Approximate values: calculated results with some random noise added.

Within approximate PBE0, the complex binding energy for (C_O-S_O)⁺⁴ formed from C_O⁺⁴ + S_O⁰ (energy released on pairing) for the carbon–sulfur complex (C_O–S_O) in monoclinic HfO2 (remark: C_O–S_O(+4) may not be converged; a level of C_O–S_O may be missing) comes to about 1.3 eV.
In the case of AgMg(110)/LaB6(111) (calcium hexaboride type), the work of interfacial separation per unit area from approximate r²SCAN+rVV10 is 1.73 J m-2.
Applied to Imm2 Cu2SnTe3(010) on Fm-3m PmPo(100), approximate r²SCAN+rVV10 gives the interface separation energy as 1.19 J m-2.
Going by approximate HSE, the metastable trap depth Ec − Et (−1/−2) for the scandium–copper complex (Sc_Hf–Cu_i) in m-HfO2 should be about 1.02 eV.
Question: For the Al0.25Ga0.75As/GaAs(001) heterostructure with an interfacial As atom replaced by Te (1.56 × 10¹⁴ atoms per square centimeter), what is the partition energy in Al0.25Ga0.75As relative to GaAs in approximate r²SCAN? Answer: about 0.0 eV.
